Surrogate-model predictions

| compound | symmetry | system | functional | remark | result |
|---|---|---|---|---|---|
| alpha-quartz SiO2 | - | substitutional Br on the O site immediately neighbouring the O interstitial | surrogate HSE06 | shallow levels aren't counted | energy of the 0/-1 transition above the valence band top 3.17 eV |
| β-Ga2O3 | - | La_Ga-Lu_Ga complex | ML-predicted HSE06 | shallow levels aren't counted | (+1/0) level measured from the valence band maximum 0.59 eV |
| wurtzite GaN | - | C on N's site next to Ga on N's site | estimated HSE06 | shallow levels aren't counted | +1/0 thermodynamic level (from VBM) 1.88 eV |
| wurtzite ZnO | P63mc | Si atom occupying an O site next to Zr substituting for Zn | ML-predicted HSE06 | shallow levels aren't counted | energy of the +4/+2 transition above the valence band top 0.23 eV |
| cubic BAs | F-43m | Cd on B's site next to interstitial Cl | surrogate HSE06 | shallow levels aren't counted | ε(+1/0) − E_V 0.1 eV |
| ferroelectric orthorhombic HfO2 | - | Na_Hf-O_i pair | ML-HSE06 | shallow levels aren't counted | position of the +1/0 level above the VBM 1.15 eV |
| zinc-blende BN | - | nearest-neighbour configuration of one S atom in place of a host N atom and the Fe interstitial | ML-HSE06 | shallow levels aren't counted | transition level for +2/+1 relative to the VBM 2.95 eV |
| bromellite (BeO) | - | In on the Be sublattice and one Hf atom in place of a host Be atom side by side | estimated HSE06 | shallow levels aren't counted | (-1/-2) level measured from the valence band maximum 8.98 eV |
| bixbyite In2O3 | Ia-3 | nearest-neighbor pair of Si on the In site and O replacing an In atom | surrogate HSE06 | shallow levels aren't counted | transition level above valence band (+1/0) 2.03 eV |
| baddeleyite (ZrO2) | - | Be_i-H_i pair | surrogate HSE06 | shallow levels aren't counted | +3/+1 level relative to the VBM 3.25 eV |
| rutile GeO2 | - | S on O's site next to Sn on Ge's site | surrogate HSE06 | shallow levels aren't counted | thermodynamic charge transition level (+4/+2) from the valence band 0.56 eV |
| hexagonal La2O3 | - | vacancy of O next to interstitial Na | estimated HSE06 | shallow levels aren't counted | +1/-1 thermodynamic level (from VBM) 4.77 eV |